Surrogate-model predictions

ML-HSE06 predicts that the Sc<sub>W</sub>-Cd<sub>W</sub> associate in 2H-tungsten diselenide (remark: shallow levels aren't counted) has a transition level ε(−1/−2) measured from the VBM of 0.81 eV.
ML-predicted HSE06 predicts that the Ag<sub>Zr</sub>-Ag<sub>Zr</sub> associate in baddeleyite (zirconia) (remark: shallow levels aren't counted) has a transition level ε(−4/−5) measured from the VBM of 2.66 eV.
ML-HSE06 predicts that the Li<sub>i</sub>-K<sub>i</sub> associate in C (carbon) (space group Fd-3m, cubic) has an E<sub>bind</sub> (K<sub>i</sub><sup>+1</sup> + Li<sub>i</sub><sup>+1</sup> ⇌ (K<sub>i</sub>–Li<sub>i</sub>)<sup>+2</sup>, positive if bound) of -0.53 eV.
ML-estimated r2SCAN gives tungsten interstitial migration in orthorhombic disilicon dinitride oxide (space group Cmc2<sub>1</sub>, orthorhombic) (net charge 0) a migration barrier of 1.05 eV.
ML-predicted HSE06 predicts that Ge on B's site next to a vacancy of B in BN (space group F-43m) has an E<sub>bind</sub> (Ge<sub>B</sub><sup>+1</sup> + V<sub>B</sub><sup>-1</sup> ⇌ (Ge<sub>B</sub>–V<sub>B</sub>)<sup>0</sup>, positive if bound) of 1.76 eV.
estimated r2SCAN gives bismuth interstitial migration in zinc-blende ZnSe (space group F-43m, cubic) (triply positive) a migration barrier of 1.33 eV.
ML-estimated HSE06 gives Sc on Hf's site next to Si on Hf's site in monoclinic HfO2 (space group P21/c) (remark: shallow levels aren't counted) a transition level ε(+2/+1) measured from the VBM of 0.26 eV.
surrogate HSE06 gives the N<sub>i</sub>-Ga<sub>B</sub> associate in cubic boron arsenide (space group F-43m, cubic) an E<sub>bind</sub> (neutral defects, positive if bound) of 0.09 eV.